Wherever a method is named below, the value is a machine-learned estimate of what it would give, not a calculation or measurement. Some random noise has been added.

In the ML-estimated r2SCAN description of one nitrogen atom in place of a host Si atom in the interfacial region of MgIn/Si(100) (remark: an idealized interface), the best-site segregation energy (interface minus semiconductor interior) is -2.83 eV.
Here the segregation energy (final minus initial energy as the dopant leaves the semiconductor interior for the best interface site) for interstitial cobalt where Pt2Si (ThH2 type) meets Si(111) (remark: an idealized interface) is given by ML-estimated r2SCAN as -1.58 eV.
For the BeZn2V cluster in Si, the total complex binding energy (summed formation energies of the neutral constituents minus that of the neutral cluster) expected from ML-estimated HSE06 is about 4.8 eV.
Applied to a film of Ag(111) on Ti-terminated Ti2SC(0001) with 9.7e14 atoms/cm² of chlorine at the interface (remark: this method has passed no lab check, and failed one on pairs that react), ML-estimated r²SCAN+rVV10 gives the film-substrate work of separation (including relaxation, with the impurity remaining on the surface where it is more stable) as 0.6 J/m^2.
Estimated interface segregation energy (referenced to the dopant inside the semiconductor, negative if the best interface site attracts it) for the sulfur-on-Si substitution at the interface that Si(100) forms with RhSi (remark: an idealized interface) (ML-estimated r2SCAN): -1.8 eV.
Note on an interstitial niobium atom at the a-Y0.9Hf0.1O1.55/SiGe3(001) interface (remark: an idealized interface; a learned potential made the glass): interface segregation energy (referenced to the dopant inside the semiconductor, negative if the best interface site attracts it) with ML-estimated r2SCAN is -3.7 eV.
As for a vacancy of Si next to Mn on Ge's site in zinc-blende SiGe (F-43m, an ordered alloy), the E_bind (neutral pair from neutral constituents, energy cost of separating the pair) with ML-estimated HSE06 comes out at 1.65 eV.
For reference, the ML-estimated r²SCAN+rVV10 work of adhesion (energy per area to part the interface into relaxed surfaces, leaving the impurity where the energy is lower) for the Ag(111)/MoSi2(001) interface with boron impurities at 9.8e14 cm⁻² (remark: this method has passed no lab check, and failed one on pairs that react) is 1.7 J/m^2.
The binding energy (positive if they attract) (between neutral defects) for $\mathrm{Pd_{i}}$-$\mathrm{Sc_{i}}$ in hafnium silicate (I4$_1$/amd), according to ML-estimated HSE06, is 1.47 eV.
At the ML-estimated r2SCAN level, the interfacial segregation energy for VRh (relaxed from COD 1523175) on Si(100) with zinc substituting for Si at the interface (remark: an idealized interface) is about -2.0 eV.
The predicted binding energy of the complex (positive if bound) for neutral pair from neutral constituents for vanadium at the Si position paired with a Pd interstitial defect in zinc-blende Si0.5Ge0.5 (ordered alloy), using ML-estimated HSE06, is about 0.95 eV.
ML-estimated r2SCAN puts the interface segregation energy (referenced to the dopant inside the semiconductor, negative if the best interface site attracts it) for the Ti_i defect sitting between the Na film and the Si(100) surface (remark: an idealized interface) at -1.2 eV.
For YGe on Si(111) with substitutional nitrogen at the interface (remark: an idealized interface), the ML-estimated r2SCAN interface segregation energy is -3.4 eV.
For reference, the ML-estimated HSE06 Eb (positive if bound) for neutral defects for the hafnium-iron pair (Hf_i–Fe_Si) in diamond cubic Si (Fd-3m) is 2.2 eV.
For TiSi-terminated Ti5Si3(0001) covered first with 1.0e15 atoms/cm² of boron and then with Cu(001) (remark: this method has passed no lab check, and failed one on pairs that react), the relaxed work of adhesion expected from ML-estimated r²SCAN+rVV10 is 2.83 J/m^2.
For the segregation energy (final minus initial energy as the dopant leaves the semiconductor interior for the best interface site) for a single selenium atom replacing Si where a-Ga0.9Al0.1O1.5 meets Si(100) (remark: an idealized interface; a learned potential made the glass), the ML-estimated r2SCAN value is -1.2 eV.
As for a layer of Fe(110) on a substrate of NaCl(110) with 1.2e15 silicon atoms per square centimetre sandwiched between them (remark: this method failed a lab check: a work of adhesion's change between two substrates), the relaxed work of separation with ML-estimated r²SCAN+rVV10 comes out at 0.4 J/m^2.
